At the ML-r2SCAN level, BaCaMo2O8 (barium calcium molybdenum oxide) (No. 119) (remark: without LO-TO splitting) shows a highest optical phonon frequency at Γ of 935 cm^-1.